Estimated by a model fitted to DFT

Formula	Functional	Remark	Ideal work of separation (W_sep) [J/m^2]
P4/mmm FeNi(001) on Pm-3m RbHgF3(100)	ML-r²SCAN+rVV10	this method failed a lab check: work of separation	3.27